Rough figures, taken from calculations and perturbed at random

Compound; Space group; System; Method; Remark; Result
α-Al2O3; -; Cu atom at an interstitial site; approximate HSE06; -; transition level below conduction band (+3/+2) 7.25 eV
wurtzite GaN; P63mc; Ca at a Ga site paired with a Mg atom occupying a Ga site; approximate HSE06; -; 0/-1 level below the conduction band minimum 2.92 eV
bixbyite In2O3; -; complex of substitutional Mg on the In site and Hf on the In sublattice at nearest-neighbour separation; approximate HSE06; -; +1/0 thermodynamic level below the CBM 2.17 eV
HfO2; Pca21; Si in place of one Hf atom beside C in place of one O atom; approximate HSE06; "the host may rearrange around C_O–Si_Hf(+6); C_O–Si_Hf(+6) may not be converged"; distance of the +6/+4 level below the conduction band 3.63 eV
bixbyite Sc2O3; -; complex of a vacancy on the O sublattice and the Al-on-Sc substitution at nearest-neighbour separation; approximate HSE06; -; +2/+1 level below the conduction band minimum 1.64 eV
cubic GaAs; -; nearest-neighbour configuration of a vacant Ga site and Mg at a site normally held by Ga; approximate HSE06; Mg_Ga–v_Ga can rearrange into a lower defect; CBM-referenced depth of ε(-3/-4) -0.46 eV